Estimates for ideal, clean interfaces

Crystal, Theory, Remark, Result
C2/m Ni3Sn4(001) on an I4_1/amd WB(112) substrate, surrogate r2SCAN+rVV10, -, separation work 2.73 J/m²
Ni(001)/MoB2(01−12), surrogate r2SCAN+rVV10, "this method has passed no lab check, and failed one on pairs that react", ideal work of separation (W_sep) 4.28 J/m²